Surrogate-model predictions for known or invented materials (not calculations).

crystal, symmetry, functional, average electron effective mass [m₀]
K3AlSb2, Ibam, ML-r²SCAN+rVV10, 0.39
Na2Ti2Hf2O9, Pm, ML-r2SCAN, 3.2
La2SnO4, P21/c, ML-r²SCAN+rVV10, 1.05
Rb2SrAs2O6, P212121, ML-r2SCAN, 1.57
Cd5F12, P21/c, ML-r2SCAN, 2.08
LiMgNbO4, P4122, ML-r2SCAN, 2.32
TaSbO4, Pnna, ML-r²SCAN+rVV10, 1.47
Se21H21ClO3Sn, R3, ML-r²SCAN+rVV10, 0.93